Estimates for ideal, clean interfaces

[ML-r2SCAN+rVV10] AlB2-type YSi2(11-20)/tetragonal MoO2(100) junction: work of separation = 1.09 J/m²
[ML-r2SCAN+rVV10] Pm-3m ZrRu(110) on Ia-3 In2O3(110) (remark: this method failed a lab check: work of separation): work of separation = 3.27 J/m²
[ML-r2SCAN+rVV10] WSi-terminated W5Si3(110) (W5Si3 structure) covered by Na(110) (remark: this method has passed no lab check, and failed one on pairs that react): work of separation = 1.5 J/m²
[ML-r2SCAN+rVV10] P-6m2 ZrTe(10-11) on I4/m Nb5Se4(110): work of separation = 1.67 J/m²
[ML-r2SCAN+rVV10] cubic ZrMo2(100)/rhombohedral KPrO2(10-14) junction (remark: this method failed a lab check: work of separation): work of separation = 1.33 J/m²
[ML-r2SCAN+rVV10] I4/mcm Hf2Ge(211) on Pnnm Zr2Se(010): work of separation = 3.06 J/m²
[ML-r2SCAN+rVV10] P4/mmm TiAlN2(110) [rock salt (100)] on Fm-3m SrO(100) (remark: this method failed a lab check: work of separation): work of separation = 0.76 J/m²
[ML-r2SCAN+rVV10] Fm-3m Pd(110) on Pm-3m Pd3Sn(111): work of separation = 3.02 J/m²
[ML-r2SCAN+rVV10] hexagonal Zn(10-10)/tetragonal TiAl3(101) junction: work of separation = 2.59 J/m²
[ML-r2SCAN+rVV10] NaTaO3(010) (orthorhombic perovskite structure) covered by Cu3Au(111) (remark: this method failed a lab check: a work of adhesion's change between two substrates): work of separation = 0.61 J/m²
[ML-r2SCAN+rVV10] monoclinic Sr2Ru3O10(10-1)/tetragonal MnPd(001) junction: work of separation = 4.49 J/m²
[ML-r2SCAN+rVV10] tetragonal BaSrTi2O6(100) [perovskite (110)]/orthorhombic Bi2SiO5(110) junction: work of separation = 1.15 J/m²
[ML-r2SCAN+rVV10] monoclinic Ni3Sn4(100)/orthorhombic CaTiO3(010) junction (remark: this method failed a lab check: work of separation): work of separation = 1.34 J/m²
[ML-r2SCAN+rVV10] orthorhombic InPO4(011)/tetragonal SmSF(001) junction: work of separation = 0.82 J/m²
[ML-r2SCAN+rVV10] hexagonal PtSn(10-10)/cubic K2SnCl6(110) junction (remark: this method failed a lab check: work of separation): work of separation = 0.35 J/m²
[ML-r2SCAN+rVV10] Pmmn Cu3Ge(001) on Pm-3m SrZrO3(100) (remark: this method failed a lab check: work of separation): work of separation = 1.33 J/m²